ML estimates for known or invented materials (not simulated directly):

ML-r2SCAN+rVV10 run on CaS(100) on a ScAlN2(100) [wurtzite (11-20)] substrate (remark: this method failed a lab check) finished: work of separation = 0.95 J/m²
ML-r²SCAN run on orthorhombic Cu3La2 in Amm2 finished: estimated band gap = 0.00 eV
ML-HSE06 run on VI2O7 in C2/c finished: electronic permittivity = 4.15
ML-r²SCAN run on tetragonal Ga2Ir3Mo2Sn2Ta16 in P-4m2 finished: energy of formation = -0.31 eV per atom
ML-PBEsol run on Cr5B4 in P4/m, (121) surface finished: surface energy = 3.36 J/m²
an ML model of a dielectric-dependent hybrid + spin-orbit coupling run on interface of Sr0.5Ca0.5Zr0.25Ti0.75O3 with SrSnO3 on a (001) NaSbO3 substrate (remark: this method failed a lab check) finished: hole barrier from the first layer into the second = 0.75 eV
ML-r²SCAN run on orthorhombic AuLa2Pd2 in Cmmm finished: energy of formation = -0.88 eV per atom
ML-r²SCAN run on tetragonal CrSn3Ti4 in P4/mmm finished: shear modulus = 53 GPa
ML-r²SCAN run on Pd3Pb/SiGe(110) contact finished: interface energy = -0.45 J/m²
ML-r²SCAN run on (0001)-oriented rhombohedral MgPtS3 surface in R-3 finished: ionization potential = 6.62 eV
ML-r2SCAN+rVV10 run on (01-12)-oriented trigonal BeGaP3Si surface in P3_1 finished: ionization potential = 5.65 eV
ML-HSE06 run on Ca4TeAs2P4 in P-1 finished: estimated band gap = 1.05 eV